Estimated by a model fitted to DFT

Crystal, Space group, Case, Method, Remark, Result
wurtzite GaN, P63mc, 1NN complex of the Si_Ga substitutional defect with interstitial Mn, ML-estimated HSE06, -, complex binding energy for total charge +2 -0.34 eV
rock-salt MgO, -, interstitial Be atom paired with one Cr atom in an interstitial position at nearest-neighbour distance, estimated HSE06, -, binding energy associated with Be_i(+2) + Cr_i(+2) → Be_i–Cr_i(+4) -1.18 eV
h-BN, P63/mmc, single Hf atom replacing B immediately neighbouring an empty B lattice site, ML-predicted HSE06, shallow levels aren't counted, transition level above valence band (+1/0) 1.31 eV
anatase TiO2, -, substitutional Mo on the Ti sublattice paired with a Be atom at an interstitial site, ML-predicted HSE06, -, binding energy (positive if they attract) (Mo_Ti(+2) + Be_i(+2) → Mo_Ti–Be_i(+4)) -0.35 eV
monoclinic HfO2, P21/c, Hf_O-Si_Hf pair, ML-HSE06, -, binding energy for E_F pinned at the conduction band's bottom 1.94 eV
rutile GeO2, -, Al substituting for Ge adjacent to Si occupying one Ge site, ML-predicted HSE06, -, binding energy of the complex formed via Al_Ge(0) + Si_Ge(0) → Al_Ge–Si_Ge(0) 0.14 eV
wurtzite ZnO, -, Zn interstitial with F substituting for O as its nearest neighbour, ML-HSE06, -, binding energy for F_O(+1) + Zn_i(+2) → F_O–Zn_i(+3) -1.17 eV
"In0.5Ga0.5As, with In and Ga in alternate (001) planes (the real alloy is mostly random)", -, Fe_Ga-P_As complex, estimated HSE06, shallow levels aren't counted, thermodynamic charge transition level (0/-1) from the valence band 0.36 eV
Y2O3, Ia-3, "W_Y–V_Y complex carrying total charge -2, bixbyite", ML-predicted HSE06, -, migration energy 3.2 eV
"crystalline InGaZnO4, with Ga and Zn ordered in rows", -, Re on the Ga site next to a Si atom occupying a Ga site, surrogate HSE06, -, binding energy for E_F pinned at the valence band's top -1.13 eV
alpha-Al2O3, R-3c, substitutional Nb on the Al site and Ti at a site normally held by Al side by side, ML-estimated HSE06, shallow levels aren't counted, transition level above valence band (-2/-3) 8 eV
cubic Sc2O3, Ia-3, "Al on Sc's site next to interstitial vanadium (V, which isn't a vacancy)", ML-estimated DFT-HSE06, -, binding energy (positive if they attract) (Al_Sc(-1) + vanadium_i(-1) → Al_Sc–vanadium_i(-2)) 0.68 eV
wurtzite AlN, -, nearest-neighbor pair of an Al interstitial and Cl at a N site, ML-estimated HSE06, shallow levels aren't counted, transition level for +5/+4 relative to the VBM 2.7 eV
C, Fd-3m, vacancy of C next to interstitial Na, ML-estimated HSE06, shallow levels aren't counted, thermodynamic 0/-1 level above the valence band 2.44 eV
α-quartz SiO2, -, Zr occupying one Si site adjacent to the C_i defect, ML-HSE06, -, association energy for Zr_Si(0) + C_i(+1) → Zr_Si–C_i(+1) 0.52 eV
hexagonal La2O3, -, As_La-C_O complex, ML-predicted HSE06, -, binding energy of the pair in charge state +6 1.77 eV
monoclinic ZrO2, -, Al on Zr's site next to Be on Zr's site, surrogate HSE06, -, binding energy for E_F pinned at mid-gap 0.02 eV
fluorite CaF2, -, complex of a Be_Ca substitution and N on the F site, ML-predicted HSE06, shallow levels aren't counted, -1/-2 ionization level above the VBM 5.19 eV
Ge, Fd-3m, "interstitial chlorine diffusion, diamond-cubic, charge -1", ML-HSE06, -, long-range migration barrier 1.22 eV
BeO, P63mc, "+5 state of diffusing Nb interstitials, wurtzite", ML-predicted r2SCAN, -, diffusion barrier 3.21 eV
HfZrO4, Pc, "Mn on Hf's site next to Sc on Hf's site, an ordered alloy", ML-estimated HSE06, shallow levels aren't counted, ε(-2/-3) measured down from the conduction band edge 2.56 eV
diamond cubic Si, Fd-3m, As_Si-Pd_Si complex, ML-predicted HSE06, shallow levels aren't counted, transition level below conduction band (0/-1) 0.12 eV
β-Ga2O3, -, Si_Ga-Cu_i pair, estimated HSE06, -, binding energy for all-neutral constituents 0.7 eV
cuprite Cu2O, -, As on interstitial sites in the +5 charge state, ML-HSE06, -, migration energy 1.46 eV
zinc-blende GaAs, -, vacant As site beside Nb at a Ga site, estimated HSE06, -, neutral binding energy 1.3 eV
Si2N2O, -, "Sn(i) in the +2 charge state, orthorhombic", ML-estimated HSE06, -, rate-limiting migration barrier 0.89 eV
zinc-blende ZnS, -, F_S bound to a nearest-neighbour S vacancy carrying total charge +3, surrogate HSE06, -, hopping barrier for long-range diffusion 1.59 eV
4H-SiC, -, interstitial F immediately neighbouring B substituting for C, ML-HSE06, -, binding energy for all-neutral constituents 3.18 eV
bulk 2H-MoS2, -, interstitial Te atoms [+2], ML-r2SCAN, -, migration energy 1.09 eV
zircon-type HfSiO4, -, F_O substitutional defect as a nearest neighbour of the Be-on-Hf substitution, estimated HSE06, shallow levels aren't counted, +1/-1 ionization level above the VBM 0.89 eV
"zircon, ZrSiO4", -, Ti_Zr-Y_Zr complex, ML-predicted HSE06, -, binding energy with the Fermi level at the valence band's top 0.16 eV
rutile SnO2, -, Si_O–V_O pair in charge state 0, ML-estimated r2SCAN, -, energy barrier for diffusion (excluding formation) 2.66 eV